Surrogate-model predictions for known or invented materials (not first-principles results)

WV3Ir4 (I4/mmm, no. 139) was studied in ML-DFT (r2SCAN), where its mean sound speed equals 3.4 km/s.
Rh2Ge (P2/c, no. 13) was studied in ML-DFT (r2SCAN), where its interband ε2 (3 eV) equals 14.
Within ML-DFT (r2SCAN), Ba2AgIn3Zn4 (P-4m2) is found to have a reflectance (550 nm) of 58 %.
Within ML-DFT (r2SCAN), LaNi4Zn2 (I4/mmm, no. 139) is found to have a reflectance (450 nm) of 55 %.
Y4IrPt2Al (R-3m, no. 166) was studied in ML-DFT (r2SCAN), where its interband ε2 (3 eV) equals 9.
Fe4Rh15Ir (P4/mmm, no. 123) was studied in ML-DFT (r2SCAN), where its lowest plasma frequency equals 3.3 eV.
BiK2F12 (P-4m2, no. 115) was studied in ML-r2SCAN+rVV10, where its electron mass (in the ab plane) equals 10 m_e.
AgNiPd2Bi6 (C2/m, no. 12) was studied in ML-r2SCAN+U, where its isochoric specific heat at 298 K equals 0.15 J/(g K).